BaSr₁₂Ca₃S₁₂O₄ (space group Fdd2, #43)
functional: ML-DFT-r2SCAN
rigidity modulus: 35 GPa

monolayer BiOI on Ni(100)
functional: ML-r2SCAN+rVV10
work per unit area to rigidly separate the interface: 0.9 J/m²

LuMgTiH₇ (space group P2₁/c, #14), (010) facet
functional: ML-r2SCAN+rVV10
work function: 3.0 eV

Ta₄N (space group P4̄2₁m, #113)
functional: ML-DFT-r2SCAN
rigidity modulus: 93 GPa